Machine-learning estimates, not calculations

| compound | space group | case | functional | remark | E(+1/0) - E$_{VBM}$ [eV] |
|---|---|---|---|---|---|
| 3C-SiC | F-43m | vacancy of Si next to interstitial Cr | estimated HSE | shallow levels aren't counted | 1.2 |